At the ML-r²SCAN with HSE06's shift level, amorphous Zr61Ni39 oxide (remark: a learned potential made the glass; this method failed a lab check) shows a predicted Tauc gap of 4.67 eV.

At the ML-r²SCAN with HSE06's shift level, Si0.49La0.37Al0.14O0.552N0.795 glass (remark: a learned potential made the glass; this method failed a lab check) shows a predicted Tauc gap of 3.93 eV.

At the ML-r²SCAN with HSE06's shift level, 40.9Y2O3·42.5SiO2·16.5Al2O3 glass (remark: a learned potential made the glass; this method failed a lab check) shows a predicted Tauc gap of 6.00 eV.

At the ML-r²SCAN with HSE06's shift level, 58.2Al2O3·23.6La2O3·18.2SrO glass (remark: a learned potential made the glass; this method failed a lab check) shows a predicted Tauc gap of 5.88 eV.

At the ML-r²SCAN with HSE06's shift level, Mg0.36Ga0.36La0.28O0.528N0.528 glass (remark: a learned potential made the glass; this method failed a lab check) shows a predicted Tauc gap of 2.98 eV.

At the ML-r²SCAN with HSE06's shift level, amorphous Sn34Al33Y20Ti13 oxide (remark: a learned potential made the glass; this method failed a lab check) shows a predicted Tauc gap of 4.06 eV.

According to ML-r²SCAN with HSE06's shift, 86.4HfO2·13.6Y2O3 glass (remark: a learned potential made the glass; this method failed a lab check) has a predicted Tauc gap of 5.49 eV.

At the ML-r²SCAN with HSE06's shift level, amorphous Si92Pb8 oxide (remark: a learned potential made the glass; this method failed a lab check) shows a predicted Tauc gap of 5.75 eV.

At the ML-r²SCAN with HSE06's shift level, amorphous Zn59Sb28Cu13 oxide (remark: a learned potential made the glass; this method failed a lab check) shows a predicted Tauc gap of 2.50 eV.

According to ML-r²SCAN with HSE06's shift, amorphous Zr56Sc29Al15 oxide (remark: a learned potential made the glass; this method failed a lab check) has a predicted Tauc gap of 5.24 eV.

According to ML-r²SCAN with HSE06's shift, 89ZrO2·8GeO2·3SiO2 glass (remark: a learned potential made the glass; this method failed a lab check) has a predicted Tauc gap of 5.11 eV.

According to ML-r²SCAN with HSE06's shift, Ga39Si31As7Te23 glass (remark: a learned potential made the glass; this method failed a lab check) has a predicted Tauc gap of 0.90 eV.

According to ML-r²SCAN with HSE06's shift, amorphous Si95Ti5 oxynitride with 69% N (remark: a learned potential made the glass; this method failed a lab check) has a predicted Tauc gap of 3.61 eV.

According to ML-r²SCAN with HSE06's shift, 52.3Bi2O3·22.5Nb2O5·19.8TiO2·5.4Al2O3 glass (remark: a learned potential made the glass; this method failed a lab check) has a predicted Tauc gap of 3.65 eV.

According to ML-r²SCAN with HSE06's shift, In6Ge51Se43 glass (remark: a learned potential made the glass; this method failed a lab check) has a predicted Tauc gap of 0.57 eV.

At the ML-r²SCAN with HSE06's shift level, 62ZrO2·30HfO2·8BaO glass (remark: a learned potential made the glass; this method failed a lab check) shows a predicted Tauc gap of 5.20 eV.

At the ML-r²SCAN with HSE06's shift level, 22.7La2O3·40.5MgO·36.8HfO2 glass (remark: a learned potential made the glass; this method failed a lab check) shows a predicted Tauc gap of 5.41 eV.

At the ML-r²SCAN with HSE06's shift level, Ga20Sb13Te67 glass (remark: a learned potential made the glass; this method failed a lab check) shows a predicted Tauc gap of 0.73 eV.

According to ML-r²SCAN with HSE06's shift, 35.1HfO2·35.1ZrO2·23.4SiO2·6.4Al2O3 glass (remark: a learned potential made the glass; this method failed a lab check) has a predicted Tauc gap of 5.47 eV.

At the ML-r²SCAN with HSE06's shift level, 45.3Al2O3·43.4B2O3·11.3ZrO2 glass (remark: a learned potential made the glass; this method failed a lab check) shows a predicted Tauc gap of 5.85 eV.

At the ML-r²SCAN with HSE06's shift level, amorphous Zr57La24Y12Hf7 oxide (remark: a learned potential made the glass; this method failed a lab check) shows a predicted Tauc gap of 5.22 eV.

According to ML-r²SCAN with HSE06's shift, amorphous Pb61Mo39 oxide (remark: a learned potential made the glass; this method failed a lab check) has a predicted Tauc gap of 3.52 eV.

At the ML-r²SCAN with HSE06's shift level, 72.6Al2O3·23SiO2·4.4Ta2O5 glass (remark: a learned potential made the glass; this method failed a lab check) shows a predicted Tauc gap of 5.60 eV.

According to ML-r²SCAN with HSE06's shift, amorphous Si90Ti7Mg3 oxide (remark: a learned potential made the glass; this method failed a lab check) has a predicted Tauc gap of 4.96 eV.